Estimates for ideal, clean interfaces

Formula; Functional; Work of separation [J/m²]
Pmmn Cu3Sn(100)/P6/mmm NbAu2(10-10) stack; ML-estimated r2SCAN+rVV10; 3.6